Estimates, from a fitted model

Columns: ML-estimated coefficient of linear thermal expansion [×10⁻⁶ K⁻¹]; ML-estimated thermal conductivity [W/mK]; ML-estimated θ_D [K]
Mn2SO6: 11.0 3.68 426
LaPt2Sn: 11.8 17.1 213
La4Gd2Pt4Ni2O19: 9.8 2.66 361
SiS0.6O1.4: 8.8 7.5 448
Cs0.8Rb0.2NbN2: 14.4 3.57 280
LiEuAlF7: 13.6 2.80 393
NaCd4N3: 17.6 6.0 284
HoCrMoO6: 7.3 2.41 454
Zr0.85Ti0.15Fe2: 10.4 13.5 430
Rb0.94Cs0.06Br: 39.3 1.88 134
KSn2BiO6: 8.7 2.75 449
CrC3O3: 10.7 6.2 367
NaCe5S8: 13.6 1.28 284
Rb0.1K1.9MoO4: 33.9 1.66 256
Zr0.9V0.1C0.94: 7.4 20.5 687
Se2N2Te: 23.8 1.72 172
ErFe2Sb2: 14.2 6.1 237
KSbSr: 21.6 1.45 201
Bi0.8As0.2 (R-3m): 13.4 4.89 133
BaNdCoO4: 11.5 2.28 373
BaSrMgP2 (Cmc21): 13.3 1.41 294
LuCl4 (C2/m): 24.7 2.17 157
PbP8Se2S26: 19.5 1.33 196
AgCl0.2Br0.8: 33.3 0.61 146
MnVGaCu: 14.6 10.1 378
AgCoS2: 9.3 3.50 272
Zr2CSe0.95N0.05: 9.1 20.8 497
BeAg2GeSe4: 7.2 0.62 217
Ga2BiSb: 6.2 7.5 224
Ti3Si0.79Ge0.21C2: 9.1 35.2 764
Si3(BiS3)4: 12.1 0.90 222
CsAlSeO4: 21.2 1.25 264